ML estimates for real and hypothetical materials

compound; space group; case; method; remark; result
KCaYBr6; #167; -; ML-r2SCAN+rVV10; -; electron effective mass 5 m_e
amorphous SiO2–Sc2O3 (96.4 mol% SiO2, 3.6 mol% Sc2O3); -; -; an ML model of a learned potential; -; volumetric mass density 2.2 g/cc
SrMgBe4N4; #124; -; ML-DFT-HSE06; -; estimated band gap 3.5 eV
Sr4PtO6; #21; -; ML-r2SCAN0; -; ion-clamped dielectric constant 3.7
Sc6Ga2SiTe14; P-62c; -; ML-r2SCAN+rVV10; -; G 18 GPa
Zn2Si; Pnma; Zn migration by the interstitial mechanism, path: the easiest; ML-r2SCAN on a learned potential's paths; -; migration energy ΔEm 0.1 eV
CoTaO4; P2/c; -; ML-r2SCAN+U; without LO-TO splitting; top zone-centre optical mode 840 cm⁻¹
K3Si(PS3)F6; #14; -; ML-DFT-r2SCAN; -; ion-clamped dielectric constant 2.5